Q: What does ML-r2SCAN+rVV10 give for a neutral Sb vacancy (V_Sb) in MnSb2Se4 [C2/m] (Sb-rich chemical potentials)?
A: The defect formation energy is 1.34 eV.